Surrogate-model predictions for materials that may not exist (not calculations).

When Sc7As (Fm-3m) is calculated with ML-DFT (r2SCAN), the Re(ε) at 633 nm is -3. We ran ML-DFT (r2SCAN) on SrSc2RuAu4 (R-3m) and found that its Re(ε) at 633 nm is -2. We ran ML-DFT (r2SCAN) on Cr₃V₈Zr₂Ge₇ (P4mm) and found that its Re(ε) at 633 nm is 5. When Ce₂RuP (Cmcm) is calculated with ML-DFT (r2SCAN), the Re(ε) at 633 nm is 5. When La3Co6Sn11Ir (Immm) is calculated with ML-DFT (r2SCAN), the Re(ε) at 633 nm is 8. We ran ML-r2SCAN+rVV10 on PdMgZr₂ (R3m) and found that its Re(ε) at 633 nm is -4. We ran ML-DFT (r2SCAN) on RuFe₃V₄ (Pmmm) and found that its Re(ε) at 633 nm is 4. When W₁₀Mo₃Cr₂Nb₅ (Pm3̄) is calculated with ML-DFT (r2SCAN), the Re(ε) at 633 nm is -2. We ran ML-DFT (r2SCAN) on Pt₈NiFe₃Al₄Nb₂ (Pmmm) and found that its Re(ε) at 633 nm is 0. We ran ML-DFT (r2SCAN) on SnAlLa (P1̄) and found that its Re(ε) at 633 nm is 5. We ran ML-DFT (r2SCAN) on Cr₈Ta₃Ti (P3m1) and found that its Re(ε) at 633 nm is 10. We ran ML-DFT (r2SCAN) on In₆Pt₄Sr (P6̄m2) and found that its Re(ε) at 633 nm is -12. When Ru₄W₃ (Immm) is calculated with ML-DFT (r2SCAN), the Re(ε) at 633 nm is 3. When ZrRh₃S₄ (P4̄3m) is calculated with ML-DFT (r2SCAN), the Re(ε) at 633 nm is 6. We ran ML-DFT (r2SCAN) on Hg₃Cu₄Ra₄F₂₈ (Cmcm) and found that its Re(ε) at 633 nm is 3. We ran ML-DFT (r2SCAN) on GaRh₅Mg₂B₂ (P4/mbm) and found that its Re(ε) at 633 nm is 2. We ran ML-DFT (r2SCAN) on SnMgSr₂ (Fm3̄m) and found that its Re(ε) at 633 nm is 2. We ran ML-DFT (r2SCAN) on Co₃Nb₂TiGe₁₂ (C222) and found that its Re(ε) at 633 nm is 14. We ran ML-DFT (r2SCAN) on InZnHfMg (Pmmm) and found that its Re(ε) at 633 nm is 4. We ran ML-DFT (r2SCAN) on Al₆MoHf (P4/mmm) and found that its Re(ε) at 633 nm is 16. We ran ML-DFT (r2SCAN) on InPd₂ (Pnma) and found that its Re(ε) at 633 nm is -9. We ran ML-DFT (r2SCAN) on Au₉Ti₃Zr₂La₃ (P3m1) and found that its Re(ε) at 633 nm is -4. We ran ML-DFT (r2SCAN) on In₂CuZr (P4/mmm) and found that its Re(ε) at 633 nm is 9. We ran ML-DFT (r2SCAN) on Cu₉Ga₄Th₂N (I4/mcm) and found that its Re(ε) at 633 nm is -4. We ran ML-DFT (r2SCAN) on Zn₁₁PtSc (C2/m) and found that its Re(ε) at 633 nm is -7. When Sr6Cu8Si9Rh3Au3 (P6/mmm) is calculated with ML-DFT (r2SCAN), the Re(ε) at 633 nm is -3. We ran ML-DFT (r2SCAN) on In₄Pd₂Sc₅ (Pbam) and found that its Re(ε) at 633 nm is 0. When InCa₃S₂ (P3̄m1) is calculated with ML-DFT (r2SCAN), the Re(ε) at 633 nm is 0. We ran ML-DFT (r2SCAN) on GaZn₂Rh₄Ti (P4̄3m) and found that its Re(ε) at 633 nm is 9. We ran ML-DFT (r2SCAN) on Co₂Ta₂LaP₅ (P4̄m2) and found that its Re(ε) at 633 nm is 4. When GaSn₂Ni₂ (C2/m) is calculated with ML-DFT (r2SCAN), the Re(ε) at 633 nm is -3. We ran ML-DFT (r2SCAN) on Bi₂LiNiLa (I4̄m2) and found that its Re(ε) at 633 nm is 3.